Surrogate-model predictions

Crystal & Symmetry & System & Method & Result \\
\hline
silicon & - & nearest-neighbor pair of a Na interstitial and Al substituting for Si & ML-predicted HSE06 & binding energy of the pair in charge state 0 0.57 eV \\
wurtzite ZnO & P63mc & nearest-neighbor pair of Mg on the Zn site and In in place of one Zn atom & ML-predicted HSE06 & binding energy at E_F = the conduction band's bottom -0.01 eV \\
4H-SiC & - & complex of beryllium at a silicon site and a manganese atom at an interstitial site & surrogate HSE06 & binding energy (positive if they attract) (Be_Si(-1) + Mn_i(+2) → Be_Si–Mn_i(+1)) 3.45 eV \\
tungstenite (WS2) & P63/mmc & indium substituting for tungsten next to zirconium substituting for tungsten & surrogate HSE06 & binding energy evaluated at the conduction band's bottom -1.81 eV \\